# A fitted model's guesses for possibly hypothetical materials (not calculations)

* LiEuSSe (P4/nmm): ML-DFT-r2SCAN slope of ln(magnetic moment) vs. ln(volume) 0.15
* GdKS2 (R-3m): ML-r2SCAN+rVV10 slope of ln(magnetic moment) vs. ln(volume) 0.01
* La8Pt2Ir (P-31m): ML-DFT-r2SCAN slope of ln(magnetic moment) vs. ln(volume) 1.09
* Pd20Fe3B6 (Fm-3m): ML-DFT-r2SCAN slope of ln(magnetic moment) vs. ln(volume) 0.21
* AlGa2Fe (I4/mmm): ML-DFT-r2SCAN slope of ln(magnetic moment) vs. ln(volume) 2.84
* IrNbYO5 (Pmma): ML-DFT-r2SCAN slope of ln(magnetic moment) vs. ln(volume) 0.84
* VOTe (Pmmn): ML-r2SCAN+rVV10 slope of ln(magnetic moment) vs. ln(volume) 0.28
* AuWMo3Na3O14 (P1): ML-r2SCAN+U slope of ln(magnetic moment) vs. ln(volume) 0.03
* MnCaGe (P4/nmm): ML-r2SCAN+rVV10 slope of ln(magnetic moment) vs. ln(volume) 0.38
* ordered Ba0.5Sr1.5Ir (C2/m): ML-r2SCAN+rVV10 slope of ln(magnetic moment) vs. ln(volume) -0.28
* Ru4MgSc (F-43m): ML-DFT-r2SCAN slope of ln(magnetic moment) vs. ln(volume) 4.75
* FeCuTa2 (Fm-3m): ML-DFT-r2SCAN slope of ln(magnetic moment) vs. ln(volume) 2.45
* Cr2BeBaB4O12 (C2/m): ML-r2SCAN+U slope of ln(magnetic moment) vs. ln(volume) 0.52
* SrMn3F6 (Cmmm): ML-DFT-r2SCAN slope of ln(magnetic moment) vs. ln(volume) 0.06
* SrCuCrSe3 (Cmcm): ML-DFT-r2SCAN slope of ln(magnetic moment) vs. ln(volume) 0.37
* V5Al3C3 (C2/m): ML-DFT-r2SCAN slope of ln(magnetic moment) vs. ln(volume) 7.19
* perovskite CoHoO3: ML-r2SCAN+U (remark: 4f moments left out) slope of ln(magnetic moment) vs. ln(volume) 0.55
* NaAcCoWO6 (P21): ML-r2SCAN+U slope of ln(magnetic moment) vs. ln(volume) 0.02
* NiPtBa4As2 (Pm): ML-DFT-r2SCAN slope of ln(magnetic moment) vs. ln(volume) 1.96
* FeIP2O8 (P2_1/m): ML-r2SCAN+U slope of ln(magnetic moment) vs. ln(volume) -0.02
* Co2RuNb3 (P4/mmm): ML-DFT-r2SCAN slope of ln(magnetic moment) vs. ln(volume) 1.35
* MnCo8Fe4Si3 (R-3m): ML-DFT-r2SCAN slope of ln(magnetic moment) vs. ln(volume) 0.37
* Os6Y4O19 (I23): ML-DFT-r2SCAN slope of ln(magnetic moment) vs. ln(volume) 0.52
* Au7Ga15Cr12Zn2 (Cmmm): ML-DFT-r2SCAN slope of ln(magnetic moment) vs. ln(volume) 0.88
* Cr2MnTe4 (Fd-3m): ML-r2SCAN+rVV10 slope of ln(magnetic moment) vs. ln(volume) 0.40
* CuNa6B4O10 (P-1): ML-DFT-r2SCAN slope of ln(magnetic moment) vs. ln(volume) 0.03
* Ba2Nb3Co5Te15O10 (P-3m1): ML-DFT-r2SCAN slope of ln(magnetic moment) vs. ln(volume) 0.38
* Au5Mn3 (C2/m): ML-DFT-r2SCAN slope of ln(magnetic moment) vs. ln(volume) 0.33
* InNi6Rh (P4/mmm): ML-DFT-r2SCAN slope of ln(magnetic moment) vs. ln(volume) 1.09
* CoZnMgAs2Se6 (C2/m): ML-DFT-r2SCAN slope of ln(magnetic moment) vs. ln(volume) 0.24
* MoSm3SrO8 (P3m1): ML-DFT-r2SCAN (remark: 4f moments left out) slope of ln(magnetic moment) vs. ln(volume) 0.21